Rough figures, taken from calculations and perturbed at random.

This section concerns a WSi2(001)/LiTa3O8(010) Schottky contact (remark: this method failed a lab check: a barrier's change between two metals on one substrate), whose p-type SBH in approximate r2SCAN+rVV10 with HSE06 band edges is 5.0 eV.
With approximate r2SCAN with HSE06 band edges, the p-type SBH for a Pd contact on AlN(0001) (remark: this method failed its lab check) is about 2.5 eV.
For a PtCoO2(0001)/MgIn2S4(100) Schottky contact (remark: this method failed a lab check: a barrier's change between two metals on one substrate), the p-type SBH expected from approximate r2SCAN+rVV10 with HSE06 band edges is about 1.0 eV.
When a CuSe2 contact on InAlAs2(001) (remark: this method failed its lab check) is treated with approximate r2SCAN with HSE06 band edges, the p-type SBH is about 0.96 eV.
Property: p-type SBH; system: a W5Si3(100)/CdP2(010) Schottky contact (remark: this method failed a lab check: a barrier's change between two metals on one substrate); approximate r2SCAN+rVV10 with HSE06 band edges value: about 0.9 eV.
The value we adopt for the approximate r2SCAN with HSE06 band edges p-type SBH of crystalline MoTaN2 on amorphous HfO2 with 4.5 O/nm² between them (remark: a learned potential made the glass; doubtful) is about 3.6 eV.
Approximate r2SCAN with HSE06 band edges p-type SBH for crystalline HfMoN2/a-ZrO2, interfacial oxygen 7 nm⁻² (remark: a learned potential made the glass; doubtful): 2.91 eV.
Note on Pm-3m TmIn3(100) on R-3c ScBO3(10-14) (remark: this method failed a lab check: a barrier's change between two metals on one substrate; 4f levels left out): p-type SBH with approximate r2SCAN+rVV10 with HSE06 band edges is about 4.5 eV.
Density functional theory with approximate r2SCAN with HSE06 band edges puts the p-type SBH for a V2H contact on 4H-SiC(000-1) (remark: this method failed its lab check) at 2.20 eV.
Approximate r2SCAN with hybrid band edges predicts the valence-edge offset (hole barrier) for a-Sr0.6Ti0.4O1.4 deposited on 4H-SiC (remark: a learned potential made the glass) to be 1.84 eV.
For the p-type SBH of a Ru2Si contact on Si(001), with interfacial Pt (remark: this method failed its lab check), approximate r2SCAN with HSE06 band edges yields -0.49 eV.
Within the approximate r2SCAN with HSE06 band edges approximation, the p-type SBH for a Sr contact on Si(111) takes the value 0.5 eV.
When Pm-3m LaPd3(100) on P-3m1 SrZn2P2(0001) (remark: this method failed a lab check: a barrier's change between two metals on one substrate) is treated with approximate r2SCAN+rVV10 with HSE06 band edges, the p-type SBH is about 0.78 eV.
The approximate r2SCAN with HSE06 band edges functional places the p-type SBH for a Ta5Si3 contact on diamond(110) (remark: this method failed its lab check) at about 0.64 eV.
The p-type SBH for a ZrNi3(10-11)/BAs(110) Schottky contact (remark: this method failed a lab check: a barrier's change between two metals on one substrate), according to approximate r2SCAN+rVV10 with HSE06 band edges, is about 0.80 eV.
The table lists the approximate r2SCAN+rVV10 with HSE06 band edges p-type SBH for a MoN(10-10)/InGaN2(100) [wurtzite (11-20)] Schottky contact (remark: this method failed a lab check: a barrier's change between two metals on one substrate) as 2.1 eV.
In approximate r2SCAN with hybrid band edges, the valence-edge offset (hole barrier) associated with a-La0.7Si0.3O1.41N0.16 deposited on GaN (remark: a learned potential made the glass) is about 0.41 eV.
For Pm-3m CoGa(110) on P3121 GeO2(10-11) (remark: this method failed a lab check: a barrier's change between two metals on one substrate), approximate r2SCAN+rVV10 with HSE06 band edges gives the p-type SBH as about 3.7 eV.
